Surrogate-model predictions

At the ML-predicted r2SCAN meta-GGA level, V_Sn-mediated Be_Sn diffusion in rutile stannic oxide (q=-6) shows a migration barrier of 1.8 eV. At the surrogate HSE06 hybrid DFT level, V_Ga-mediated Ta_Ga diffusion in zinc blende gallium antimonide (q=-1) shows a migration barrier of 2.07 eV. According to estimated r2SCAN meta-GGA, I diffusing interstitially in polar orthorhombic hafnia (q=+3) has a migration barrier of 1.58 eV. At the ML-r2SCAN meta-GGA level, vanadium diffusing interstitially in zircon-type ZrSiO4 (q=+2) shows a migration barrier of 0.87 eV.